# Surrogate-model predictions for known or invented materials (not first-principles results)

## tetragonal Ba₂ZrO₄(001)/rhombohedral RbTbSe₂(101̄1) heterojunction
ML-r2SCAN+rVV10 with HSE06 band edges results
remark: 4f levels left out
valence offset (film less substrate): 0.24 eV

## triclinic C₁₀H₇Br₂NO₂(110) slab (P1̄, No. 2)
ML-r2SCAN+rVV10 results
surface energy: 0.13 J/m²